Estimates from a network trained on simulations (not first-principles results):

crystal  method  remark  electron barrier [eV]
single-layer PtSe2 contacted by Hf(0001)  ML-r2SCAN+rVV10 with HSE06 band edges  this method failed a lab check  1.3
single-layer GeSe contacted by Cr(110)  ML-r2SCAN+rVV10 with HSE06 band edges  this method failed a lab check  1.0
single-layer PdSe2 contacted by NiSi2(111)  ML-r2SCAN+rVV10 with HSE06 band edges  this method failed a lab check  1.0
monolayer ZrNCl on AuAl2(111)  ML-r2SCAN+rVV10 with HSE06 band edges  this method failed a lab check  0.1
monolayer PbI2 on Ir(111)  ML-r2SCAN+rVV10 with HSE06 band edges  this method failed a lab check  0.4
single-layer HfSe2 contacted by Ir(111)  ML-r2SCAN+rVV10 with HSE06 band edges  this method failed a lab check  0.4
single-layer SnS2 contacted by Bi(01-12)  ML-r2SCAN+rVV10 with HSE06 band edges  this method failed a lab check  0.2
single-layer arsenene contacted by Pt3Sn(111)  ML-r2SCAN+rVV10 with HSE06 band edges  this method failed a lab check  0.7
monolayer phosphorene on VN(100)  ML-r2SCAN+rVV10 with HSE06 band edges  this method failed a lab check  0.2
monolayer ZrS2 on TiN(100)  ML-r2SCAN+rVV10 with HSE06 band edges  this method failed a lab check  0.3
single-layer Bi2Se3 contacted by Zr(0001)  ML-r2SCAN+rVV10 with HSE06 band edges  this method failed a lab check  -0.5
single-layer ZrSe2 contacted by In(101)  ML-r2SCAN+rVV10 with HSE06 band edges  this method failed a lab check  0.2
single-layer SnSe contacted by TaC(100)  ML-r2SCAN+rVV10 with HSE06 band edges  this method failed a lab check  0.4
single-layer HfSe2 contacted by IrTe2  ML-r2SCAN+rVV10 with HSE06 band edges  this method failed a lab check  0.3
single-layer PtS2 contacted by Y(10-10)  ML-r2SCAN+rVV10 with HSE06 band edges  this method failed a lab check  1.8
single-layer TiS3 contacted by In(101)  ML-r2SCAN+rVV10 with HSE06 band edges  this method failed a lab check  0.2